Machine-learning estimates, not calculations

Fm-3m Pt(100) on P6_3/mmc BaNiO3(10-10) by ML-r2SCAN+rVV10 (remark: this method failed a lab check: work of separation) => work of separation 0.66 J/m²
Pm-3m LuMg(100) on Pnma SrCaGe(100) by ML-r2SCAN+rVV10 (remark: this method failed a lab check: work of separation) => work of separation 1.12 J/m²